Formula; Symmetry; Theory; Ideal solar cell efficiency η (thickness L = 0.5 μm, direct absorption) [%]
Ba₃GeTe₄; Pmm2, No. 25; ML-r²SCAN+rVV10 shifted to the HSE06 gap; 26.9